{"formula": "melt-quenched amorphous Mg0.79Ge0.14Sr0.07O1.14", "xc": "ML-r2SCAN+rVV10", "remark": "a learned potential made the glass", "Young's modulus [GPa]": 111}
{"formula": "melt-quenched amorphous Ta0.72Hf0.17Zr0.11O2.36", "xc": "ML-r2SCAN+rVV10", "remark": "a learned potential made the glass", "Young's modulus [GPa]": 103}
{"formula": "melt-quenched amorphous Ge10S33Se10Te47", "xc": "ML-r2SCAN+rVV10", "remark": "a learned potential made the glass", "Young's modulus [GPa]": 16.9}
{"formula": "amorphous Al64Lu28Y8 oxide", "xc": "ML-r2SCAN+rVV10", "remark": "a learned potential made the glass", "Young's modulus [GPa]": 130}